Estimates for ideal, clean interfaces

With surrogate r²SCAN+rVV10, we obtain for a tetragonal Ba2ZnN2(101)/trigonal SrMg2N2(0001) junction a work of separation of 0.78 J/m². With surrogate r²SCAN+rVV10, we obtain for a zircon-type TbVO4(110)/cubic KCl(100) junction a work of separation of 0.35 J/m². With surrogate r²SCAN+rVV10, we obtain for a monoclinic Ta2Te3(20-1)/hexagonal WC(10-11) junction a work of separation of 1.34 J/m². With surrogate r²SCAN+rVV10, we obtain for a hexagonal TaSi2(10-11)/orthorhombic SnS(100) junction (remark: this method failed a lab check: work of separation) a work of separation of 1.04 J/m². Calculations on a cubic ZrRu(110)/hexagonal Na3As(10-10) junction with surrogate r²SCAN+rVV10 (remark: this method failed a lab check: work of separation) yield a work of separation of 1.23 J/m². Calculations on Pm-3m ScPd3(110) on R-3c Zr3O(0001) with surrogate r²SCAN+rVV10 yield a work of separation of 4.48 J/m². Calculations on a tetragonal TiGa3(112)/cubic Ca3BiN(110) junction with surrogate r²SCAN+rVV10 (remark: this method failed a lab check: work of separation) yield a work of separation of 1.06 J/m². With surrogate r²SCAN+rVV10, we obtain for a tetragonal Ta2B(001)/tetragonal AlInAs2(112) [zincblende (110)] junction (remark: this method failed a lab check: work of separation) a work of separation of 2.45 J/m². With surrogate r²SCAN+rVV10, we obtain for a WC-type MoP(10-11)/tetragonal TiAl(101) junction a work of separation of 3.93 J/m². With surrogate r²SCAN+rVV10, we obtain for Os(0001)/LaAlO3(10−10) (rhombohedral perovskite structure) (remark: this method failed a lab check: a work of adhesion's change between two substrates) a work of separation of 1.22 J/m². Calculations on a bcc Cs(111)/tetragonal TaO2(100) junction with surrogate r²SCAN+rVV10 yield a work of separation of 0.95 J/m². With surrogate r²SCAN+rVV10, we obtain for an orthorhombic GdAlO3(001)/eulytite-type Bi4Ge3O12(110) junction a work of separation of 1.9 J/m². With surrogate r²SCAN+rVV10, we obtain for a 413 MAX phase AlTi4N3(0001)/tetragonal InPS4(100) junction (remark: this method failed a lab check: work of separation) a work of separation of 3.29 J/m². With surrogate r²SCAN+rVV10, we obtain for Sr(111) on WSi-ended W5Si3(110) (W5Si3 structure) (remark: this method has passed no lab check, and failed one on pairs that react) a work of separation of 2.06 J/m². Calculations on Pm-3m ZrRu(110) on Fm-3m Au(111) with surrogate r²SCAN+rVV10 yield a work of separation of 3.4 J/m². With surrogate r²SCAN+rVV10, we obtain for a rhombohedral LiPb(11-20)/rhombohedral GeTe(11-20) junction (remark: this method failed a lab check: work of separation) a work of separation of 0.64 J/m². Calculations on a D03 LaMg3(110)/fcc Cu(110) junction with surrogate r²SCAN+rVV10 yield a work of separation of 2.5 J/m². Calculations on a trigonal Te(10-10)/tetragonal Ba2PbO4(110) junction with surrogate r²SCAN+rVV10 yield a work of separation of 0.45 J/m². Calculations on a CsCl-type TmTl(111)/trigonal Ti6O(10-10) junction with surrogate r²SCAN+rVV10 yield a work of separation of 3.04 J/m². With surrogate r²SCAN+rVV10, we obtain for Pm-3m YPd3(100) on Cmcm LaRh(010) a work of separation of 3.09 J/m². Calculations on Bi(0001) on Ti-ended Ti2GaC(0001) (211 MAX structure) with surrogate r²SCAN+rVV10 (remark: this method has passed no lab check, and failed one on pairs that react) yield a work of separation of 2.2 J/m². Calculations on a B2 TiRe(100)/orthorhombic YGe(111) junction with surrogate r²SCAN+rVV10 yield a work of separation of 3.42 J/m². With surrogate r²SCAN+rVV10, we obtain for a hexagonal Zr(0001)/tetragonal TaAs(001) junction a work of separation of 4.47 J/m². Calculations on a cubic ZrB12(111)/rhombohedral Pt2Te3(0001) junction with surrogate r²SCAN+rVV10 yield a work of separation of 1.02 J/m².